Estimates, from a fitted model

# ML-estimated Young's modulus [GPa]; ML-estimated average atomic volume [Å³]; ML-estimated microhardness [GPa]
Sr3Al2N4, 135 15.54 8.4
Fe0.5P2Ru0.5, 342 13.65 12.0
intermetallic Ta₁.₈Mn₁.₂, 255 15.38 10.7
cobalt silicide Co₅Si₃, 256 11.12 10.8
Ta0.05Ti5.011Ge2.356Al0.583, 199 16.29 9.5
ScMn4O14, 42.8 15.06 4.19
Si₁₂Hg₃H₁₂N₈, 45.4 14.56 3.55
intermetallic Sc₀.₉Er₀.₁, 77 25.4 0.85
intermetallic LuNbV [Im3̄m], 81 20.0 2.89
Hf0.11Ta0.89C0.94 [Fm-3m], 508 11.21 21.2
Sb₂.₄As₁.₆, 68 26.5 1.16
Ba₀.₉₂Ni₄Sb₅.₂₈Sn₆.₇₂, 110 23.0 4.73
aluminum gallium oxide Al₀.₈Ga₁.₂O₃, 290 9.64 17.7
cesium sodium copper oxide Cs₄Na₂CuO₄, 33.9 22.5 2.13
titanium tantalum carbide Ti₀.₉₅Ta₀.₀₅C, 463 10.60 30.2
Ti4Co4Ge7 [I4/mmm], 220 14.15 7.8
scandium zirconium oxide Sc₂Zr₂O₇, 251 11.97 13.3
lanthanum lutetium niobium oxide La₀.₃₃Lu₂.₆₇NbO₇, 201 13.00 9.6
intermetallic Nb₀.₃₃Co₀.₆₇, 293 12.85 14.7
neodymium zirconium titanium oxide Nd₂Zr₁.₉₂Ti₀.₀₈O₇, 223 13.73 11.6
CaSn2O5, 167 12.92 7.1
CPS₂Tb, 59 20.2 3.28
Sr₂CoO₂Cl₁.₉Br₀.₁, 83 17.87 3.21
intermetallic Ta₀.₇₅TiNbV₀.₂₅, 107 17.70 3.79